Values estimated by a neural network for real and hypothetical materials (not calculations).

| crystal | symmetry | functional | predicted band-gap energy [eV] |
|---|---|---|---|
| orthorhombic Rb2PdCl2F2 | Pmm2, no. 25 | ML-HSE06 | 3.31 |
| monoclinic Rb3PuTl3VCl12 | P21, no. 4 | ML-HSE06 | 2.74 |
| CuBe15O16 | I-42m | ML-HSE06 | 3.27 |
| monoclinic C10H12BrNO3S | P21, no. 4 | ML-HSE06 | 5.07 |
| cubic In3SiSb8Au12 | Im-3m, no. 229 | ML-HSE06 | 0.00 |
| Li3ScGeO5 | Pna21 | ML-HSE06 | 5.93 |
| monoclinic NaCoIrCl6 | C2, no. 5 | ML-HSE06 | 3.38 |
| trigonal YAgS2 | P3m1, no. 156 | ML-HSE06 | 2.99 |
| monoclinic BaLaAlO4 | P21/m, no. 11 | ML-HSE06 | 5.46 |
| monoclinic Rb3Zr3C2S3Cl9 | Cc, no. 9 | ML-GW (G0W0@HSE06) | 4.29 |
| monoclinic Ta8In7AsO33 | C2/c, no. 15 | ML-DD-RSH-CAM with spin-orbit coupling | 5.39 |
| orthorhombic strontium pyrotantalate (Sr2Ta2O7) | Cmcm, no. 63 | ML-GW (G0W0@r2SCAN) | 5.02 |